# Predictions of a model fitted to DFT for possibly hypothetical materials (not simulated directly)

We ran ML-r2SCAN+rVV10 on Nb(110)/single-layer PtS₂ and found that its W_ad (unrelaxed) is 5.1 J m-2.

When HfSiS/single-layer WSSe (Se side down) is calculated with ML-r2SCAN+rVV10, the W_ad (unrelaxed) is 0.3 J m-2.

When graphite/single-layer PtTe₂ is calculated with ML-r2SCAN+rVV10, the W_ad (unrelaxed) is 0.3 J m-2.

When monolayer Bi2Te3 on Zr(0001) is calculated with ML-r2SCAN+rVV10, the W_ad (unrelaxed) is 3.5 J m-2.

We ran ML-r2SCAN+rVV10 on VTe₂/single-layer GaS and found that its W_ad (unrelaxed) is 0.3 J m-2.

When monolayer MoTe2 on Au(111) is calculated with ML-r2SCAN+rVV10, the W_ad (unrelaxed) is 0.8 J m-2.

We ran ML-r2SCAN+rVV10 on Ca₂N/single-layer Sb₂Te₃ and found that its W_ad (unrelaxed) is 2.0 J m-2.

When Re(101̄0)/single-layer PbI₂ is calculated with ML-r2SCAN+rVV10, the W_ad (unrelaxed) is 0.7 J m-2.

When VN(100)/single-layer TiS₃ is calculated with ML-r2SCAN+rVV10, the W_ad (unrelaxed) is 0.8 J m-2.

We ran ML-r2SCAN+rVV10 on NbN(100)/single-layer WS₂ and found that its W_ad (unrelaxed) is 1.0 J m-2.

We ran ML-r2SCAN+rVV10 on monolayer HfSe2 on Ti3C2Cl2 and found that its W_ad (unrelaxed) is 0.2 J m-2.

When monolayer PtS2 on TaS2 is calculated with ML-r2SCAN+rVV10, the W_ad (unrelaxed) is 0.3 J m-2.

We ran ML-r2SCAN+rVV10 on VSe₂/single-layer TiS₃ and found that its W_ad (unrelaxed) is 0.3 J m-2.

When As(0001)/single-layer GaTe is calculated with ML-r2SCAN+rVV10, the W_ad (unrelaxed) is 0.2 J m-2.

We ran ML-r2SCAN+rVV10 on As(011̄2)/single-layer PtSe₂ and found that its W_ad (unrelaxed) is 0.4 J m-2.

We ran ML-r2SCAN+rVV10 on Os(0001)/single-layer Bi₂Te₃ and found that its W_ad (unrelaxed) is 1.9 J m-2.

We ran ML-r2SCAN+rVV10 on Sb(0001)/single-layer WSSe (S side down) and found that its W_ad (unrelaxed) is 0.2 J m-2.

When monolayer TiS3 on Bi(0001) is calculated with ML-r2SCAN+rVV10, the W_ad (unrelaxed) is 0.4 J m-2.

We ran ML-r2SCAN+rVV10 on TaC(100)/single-layer BiOCl and found that its W_ad (unrelaxed) is 0.5 J m-2.

We ran ML-r2SCAN+rVV10 on Pd(100)/single-layer MoS₂ and found that its W_ad (unrelaxed) is 1.7 J m-2.

We ran ML-r2SCAN+rVV10 on monolayer MoTe2 on VN(100) and found that its W_ad (unrelaxed) is 0.6 J m-2.

We ran ML-r2SCAN+rVV10 on RuO₂(110)/single-layer α-In₂Se₃ (tetrahedral In down) and found that its W_ad (unrelaxed) is 0.4 J m-2.

We ran ML-r2SCAN+rVV10 on Cu(111)/single-layer BiOBr and found that its W_ad (unrelaxed) is 0.4 J m-2.

When monolayer TiS3 on ZrC(100) is calculated with ML-r2SCAN+rVV10, the W_ad (unrelaxed) is 0.7 J m-2.

When monolayer WSSe (S side down) on PtTe is calculated with ML-r2SCAN+rVV10, the W_ad (unrelaxed) is 0.3 J m-2.

When graphite/single-layer MoSSe (Se side down) is calculated with ML-r2SCAN+rVV10, the W_ad (unrelaxed) is 0.3 J m-2.

We ran ML-r2SCAN+rVV10 on ZrN(100)/single-layer α-In₂Se₃ (octahedral In down) and found that its W_ad (unrelaxed) is 2.0 J m-2.

We ran ML-r2SCAN+rVV10 on Td-WTe₂/single-layer SnS and found that its W_ad (unrelaxed) is 0.3 J m-2.

We ran ML-r2SCAN+rVV10 on Cd(101̄0)/single-layer ZrSe₃ and found that its W_ad (unrelaxed) is 0.7 J m-2.

We ran ML-r2SCAN+rVV10 on monolayer HfSe2 on AuIn2(111) and found that its W_ad (unrelaxed) is 0.5 J m-2.

When monolayer GaS on Ta(110) is calculated with ML-r2SCAN+rVV10, the W_ad (unrelaxed) is 5.0 J m-2.

We ran ML-r2SCAN+rVV10 on Pb(110)/single-layer MoSSe (S side down) and found that its W_ad (unrelaxed) is 0.5 J m-2.